Estimates, from a fitted model

Columns: ML-estimated highest zone-centre phonon frequency [cm⁻¹]; ML-estimated mean atomic volume [Å³]; ML-estimated formation enthalpy [eV per atom]; ML-estimated thermal conductivity [W/(cm K)]
Rb2TmCl4: 243 33.5 -2.28 0.0217
Au4Cd11As4Cl16 (C2/m): 292 25.9 -0.83 0.0063
YGa3Al4O12: 817 9.62 -3.08 0.0489
Sr10P6SeO24: 1129 14.59 -3.20 0.0173
Cl6GaLiRb2: 338 25.4 -1.97 0.0081
Ti4FeN3 (titanium iron nitride) (P63/mmc): 587 10.72 -1.44 0.160
AgBrC4Ge4: 1226 19.84 0.34 0.0420
In2CeO2.8Se1.2: 503 18.28 -2.22 0.0251
SmRbAs4O12: 967 14.79 -1.97 0.0256
As4O17W3: 1029 13.89 -1.75 0.0301
Cs2NaMnC6As6: 1388 26.6 0.23 0.0181
MnTlGe (manganese thallium germanide): 209 19.79 0.01 0.0480
Ag2NiW2O8: 902 12.49 -1.63 0.0125
BaSr0.85Pb0.15F4 (barium strontium lead fluoride): 355 17.62 -4.00 0.0181
ordered ZnSe0.25Te0.75: 209 26.5 -0.66 0.058
Tl2Mn3S4 (thallium manganese sulfide): 324 22.6 -0.80 0.0123
ErBrCl8: 472 29.3 -1.11 0.0093
BeNiAs4O12 (C2/c): 1040 12.39 -1.58 0.0429
Yb-Ti compound YbTi5: 258 19.67 -0.01 0.081
Ni15YNdLa6B16: 675 13.17 -0.49 0.155
BaMn(VO4)2 (C2/m): 915 14.02 -2.51 0.0212
ScN0.87O0.096Ni0.004: 501 11.41 -2.24 0.147
Cs-Cu-Ag-In compound CsCu0.94Ag0.06In2: 196 33.0 -0.17 0.086
BaPd2As0.32S3.68 (P21/m): 424 22.9 -1.00 0.0109